# Machine-learning estimates

63ZnO-16Sc₂O₃-7.4In₂O₃-13.6SiO₂ glass (mol%) was studied in ML-r2SCAN+rVV10 (remark: a learned potential made the glass), where its material density equals 4.89 g cm⁻³. Sn₄₇S₃₄Te₁₉ glass was studied in ML-r2SCAN+rVV10 (remark: a learned potential made the glass), where its material density equals 5.05 g cm⁻³. Within ML-r2SCAN+rVV10, Sb₅₇Ge₉Te₃₄ glass (remark: a learned potential made the glass) is found to have a material density of 5.98 g cm⁻³. Within ML-r2SCAN+rVV10, Te₀.₅₈Ta₀.₃B₀.₁₂O₀.₈₅₆N₀.₈₂₃ glass (remark: a learned potential made the glass) is found to have a material density of 6.15 g cm⁻³. As₁₂Te₃₉S₄₉ glass was studied in ML-r2SCAN+rVV10 (remark: a learned potential made the glass), where its material density equals 4.11 g cm⁻³. Within ML-r2SCAN+rVV10, amorphous Sb23Si16Se61 (remark: a learned potential made the glass) is found to have a material density of 4.31 g cm⁻³. 29.9Al₂O₃-27.6Y₂O₃-42.5HfO₂ glass (mol%) was studied in ML-r2SCAN+rVV10 (remark: a learned potential made the glass), where its material density equals 5.86 g cm⁻³. Within ML-r2SCAN+rVV10, 34.5B₂O₃-31.9In₂O₃-23ZnO-10.6Ga₂O₃ glass (mol%) (remark: a learned potential made the glass) is found to have a material density of 4.95 g cm⁻³.